# Predictions of a model fitted to DFT for known or invented materials (not simulated directly)

ML-r2SCAN on a learned potential's paths run on Na2ZnSiO4 [R32], O migration by the vacancy mechanism, charge: -2, path: the easiest finished: migration barrier = 0.68 eV
ML-HSE06 on a learned potential's paths run on copper gallium oxide (CuGaO2) [No. 166], copper diffusion via vacancies, ion charge: 1, path: the easiest finished: migration barrier = 0.95 eV
ML-HSE06 on a learned potential's paths run on cobalt antimony sulfide (CoSbS) [No. 198], S_i migration, path: the easiest finished: migration barrier = 0.90 eV
ML-HSE06 on a learned potential's paths run on Al2Mn2O7 [No. 12], manganese diffusion via vacancies, ion charge: 2, path: the easiest finished: migration barrier = 2.10 eV
ML-HSE06 on a learned potential's paths run on NiMgTe2 [No. 113], Mg_i migration, ion charge: 2, path: the easiest finished: migration barrier = 0.37 eV
ML-HSE06 on a learned potential's paths run on RbC6O3NH2Cl2 [P-1], Rb migration by the vacancy mechanism, charge: 1, path: the easiest finished: migration barrier = 0.47 eV
ML-r2SCAN+rVV10 on a learned potential's paths run on La8Se9 [No. 166], selenium diffusion via vacancies, path: the easiest finished: migration barrier = 1.93 eV
ML-HSE06 on a learned potential's paths run on VCr2AlO6 [No. 146], aluminum diffusion via vacancies, ion charge: 3, path: the easiest finished: migration barrier = 2.21 eV
ML-r2SCAN on a learned potential's paths run on La3Si2O8F [No. 15], lanthanum diffusion via vacancies, ion charge: 3, path: the easiest finished: migration barrier = 2.66 eV
ML-r2SCAN+rVV10 on a learned potential's paths run on BaLa2Te4 [I-42d], La migration by the interstitial mechanism, charge: 2, path: the easiest finished: migration barrier = 0.95 eV
ML-r2SCAN on a learned potential's paths run on Ta3Si [Pm-3n], Ta migration by the interstitial mechanism, path: the easiest finished: migration barrier = 0.20 eV
ML-r2SCAN on a learned potential's paths run on Ag2U2Li7SbS12 [No. 121], silver diffusion via vacancies, ion charge: 2, path: the easiest finished: migration barrier = 0.69 eV
ML-HSE06 on a learned potential's paths run on SnAs2O6 [No. 15], oxygen diffusion via vacancies, ion charge: -2, path: the easiest finished: migration barrier = 0.65 eV
ML-HSE06 on a learned potential's paths run on PbSr2BaTe4 [No. 25], tellurium diffusion via vacancies, path: the easiest finished: migration barrier = 1.40 eV
ML-HSE06 on a learned potential's paths run on CsH3As4O12 [No. 1], oxygen diffusion via vacancies, ion charge: -2, path: the easiest finished: migration barrier = 0.83 eV
ML-HSE06 on a learned potential's paths run on GePo [No. 216], germanium diffusion via vacancies, ion charge: 2, path: the easiest finished: migration barrier = 0.81 eV
ML-HSE06 on a learned potential's paths run on SnHf2ThO8 [No. 121], hafnium diffusion via vacancies, ion charge: 2, path: the easiest finished: migration barrier = 2.79 eV
ML-r2SCAN on a learned potential's paths run on PtTi [No. 123], Ti_i migration, path: the easiest finished: migration barrier = 0.58 eV
ML-r2SCAN on a learned potential's paths run on Fe9Ti2Sc [No. 2], iron diffusion via vacancies, path: the easiest finished: migration barrier = 1.00 eV
ML-r2SCAN on a learned potential's paths run on NiBBi [No. 7], nickel diffusion via vacancies, path: the easiest finished: migration barrier = 1.39 eV
ML-r2SCAN+rVV10 on a learned potential's paths run on Al4SbAs3 [No. 215], aluminum diffusion via vacancies, ion charge: 3, path: the easiest finished: migration barrier = 1.57 eV
ML-r2SCAN+rVV10 on a learned potential's paths run on Cu5GdBa2S6 [No. 12], gadolinium diffusion via vacancies, ion charge: 1, path: the easiest finished: migration barrier = 2.07 eV
ML-r2SCAN on a learned potential's paths run on YSrCo [Pnma], Co migration by the vacancy mechanism, path: the easiest finished: migration barrier = 1.21 eV
ML-r2SCAN on a learned potential's paths run on Gd2O3 [Ia-3], Gd migration by the vacancy mechanism, charge: 3, path: the easiest finished: migration barrier = 2.48 eV
ML-r2SCAN on a learned potential's paths run on Mo4Nb3 [No. 148], niobium diffusion via vacancies, path: the easiest finished: migration barrier = 1.23 eV
ML-r2SCAN+rVV10 on a learned potential's paths run on Ag2MgSiSe4 [I-42m], Ag migration by the interstitial mechanism, charge: 1, path: the easiest finished: migration barrier = 0.12 eV
ML-r2SCAN+U on a learned potential's paths run on ZnCo3P4O14 [No. 14], cobalt diffusion via vacancies, ion charge: 2, path: the easiest finished: migration barrier = 1.44 eV
ML-HSE06 on a learned potential's paths run on apatite calcium fluoride phosphate, fluorine diffusion via vacancies, ion charge: -1, path: the easiest finished: migration barrier = 0.47 eV
ML-r2SCAN on a learned potential's paths run on Ni3Hf [No. 139], nickel diffusion via vacancies, path: the easiest finished: migration barrier = 1.28 eV
ML-r2SCAN on a learned potential's paths run on C16H12Cl2HgN4O2 [P-1], Cl migration by the interstitial mechanism, charge: 2, path: the easiest finished: migration barrier = 0.57 eV
ML-HSE06 on a learned potential's paths run on Mn2Ba2OSe2F2 [No. 139], F_i migration, ion charge: -1, path: the easiest finished: migration barrier = 0.29 eV
ML-HSE06 on a learned potential's paths run on Sr3LaC2N4Cl5 [No. 8], Cl_i migration, ion charge: -1, path: the easiest finished: migration barrier = 0.29 eV